Rough figures, taken from calculations and perturbed at random

compound, space group, case, method, remark, result
wurtzite GaN, P63mc, Al on Ga's site next to a vacancy of Ga, approximate HSE06, -, transition level above valence band (-2/-3) 2.51 eV
ZrO2, "P4_2/nmc, No. 137", "F interstitial migration, tetragonal, 1- charge state", approximate r2SCAN, "With this defect the whole of the smaller supercell can distort from the tetragonal structure, and fall in r2SCAN by 0.4 eV", migration barrier (in all three dimensions) 1.51 eV